ML-r²SCAN predicts that amorphous Hf59Lu22Co19 oxide (remark: a learned potential made the glass) has a dielectric constant κ (static) of 17.8.
ML-RPBE predicts that Au8 La9 N4 Y3(130) [Cmcm] has an adsorption energy of atomic hydrogen at the GGA-RPBE level of -0.67 eV.
ML-r²SCAN+rVV10 gives NaMgF3(001)/Cs2S3(010), fit 2 (remark: this method failed a lab check) a work of separation per unit area of 0.38 J m⁻².
ML-r²SCAN gives C1 Cr2 Si1 Y1(011) [Cmcm] an electron work function of 3.50 eV.
an ML model of a dielectric-dependent hybrid + spin-orbit coupling predicts that the junction between β-Ga0.5Al1.5O3 and β-Ga0.75Al1.25O3, coherently strained to (010)-oriented β-Ga2O3 (remark: this method failed a lab check) has a conduction band discontinuity ΔE_c (positive if higher in β-Al1.25Ga0.75O3) of -0.17 eV.
ML-r²SCAN+rVV10 gives SnO(001)/InSe(0001) (P-6m2) (remark: this method failed a lab check) a work of separation per unit area of 0.24 J m⁻².
ML-r²SCAN+rVV10 predicts that C28H26O4S4 [P-1] has an estimated band gap E_g of 1.48 eV.
ML-r²SCAN with HSE06's shift predicts that aluminum magnesium oxynitride glass (Mg/(Al+Mg) = 0.33, N/(N+O) = 0.81) (remark: a learned potential made the glass; this method failed a lab check) has an estimated optical band gap (Tauc) of 3.56 eV.
ML-r²SCAN+rVV10 predicts that Ca14 Ge2 O37 Ta8 [Cm] has a shear modulus of 65 GPa.
ML-r²SCAN and r²SCAN+rVV10 gives Ag2CdGeS2Se2 [C2] a clamped-ion dielectric permittivity ε(∞) of 7.45.
ML-r²SCAN+rVV10 predicts that Bi5 Ti3 Tl1 [Fmmm] has an estimated band gap E_g of 0.00 eV.
ML-r²SCAN gives Ca6 Ge12 La4 Sc1 Zn4 [P-3m1] a compression modulus of 61 GPa.